Approximate values: calculated results with some random noise added.

If you need the binding energy (positive if they attract) (between neutral defects) for the complex formed by Na at the Cd position and Ag at the Cd position in zinc-blende CdTe, approximate hybrid DFT (HSE06) gives about 1.0 eV.
The approximate hybrid DFT (HSE06) binding energy (positive if they attract) (between neutral defects) for the complex formed by Re at the W position and P at the Se position in 2H-WSe2 (remark: the donor level of Re_W is probably too deep) is about 1.25 eV.
For the complex formed by a H interstitial defect and C at the As position in CuAu-I ordered In0.5Ga0.5As (P-4m2, ordered mixed crystal), the binding energy (positive if they attract) (between neutral defects) expected from approximate hybrid DFT (HSE06) is about 2.26 eV.
For the complex formed by a vacancy on the N sublattice and F at the O position in sinoite (Si2N2O) (remark: F_O–v_N(0) can rearrange into a lower defect; F_O–v_N can rearrange into a lower defect; the host may rearrange around F_O(0); v_N(0) can rearrange into a lower defect; v_N can rearrange into a lower defect), the approximate hybrid DFT (HSE06) binding energy (positive if they attract) (between neutral defects) is 2.8 eV.
Our approximate hybrid DFT (HSE06) estimate of the binding energy (positive if they attract) (between neutral defects) for B on Be's site next to F on O's site in wurtzite BeO (P63mc) (remark: B_Be–F_O can rearrange into a lower defect) is about 3.34 eV.
Our approximate hybrid DFT (HSE06) estimate of the binding energy (positive if they attract) (between neutral defects) for the complex formed by a H interstitial defect and Y at the Zr position in ZrSiO4 (I41/amd) is about 6.09 eV.
Approximate hybrid DFT (HSE06) puts the binding energy (positive if they attract) (between neutral defects) for In on Ga's site next to N on As's site in zinc-blende GaAs (F-43m) at 0.0 eV.
The entry for Ag on Zn's site next to Cl on O's site in wurtzite ZnO (P63mc) records the approximate hybrid DFT (HSE06) binding energy (positive if they attract) (between neutral defects) as about 2.42 eV.
Going by approximate hybrid DFT (HSE06), the binding energy (positive if they attract) (between neutral defects) for the complex formed by F at the C position and B at the Si position in 4H-SiC (P63mc) should be about 4.5 eV.
Note on Au on Si's site next to C on Si's site in diamond cubic Si (Fd-3m): binding energy (positive if they attract) (between neutral defects) with approximate hybrid DFT (HSE06) is 0.37 eV.
According to approximate hybrid DFT (HSE06), the binding energy (positive if they attract) (between neutral defects) for the complex formed by Mg at the Al position and C at the O position in alpha-Al2O3 (R-3c) equals 2.71 eV.
The approximate hybrid DFT (HSE06) result for the binding energy (positive if they attract) (between neutral defects) of Ge on C's site next to S on C's site in C (Fd-3m) is about 0.01 eV.
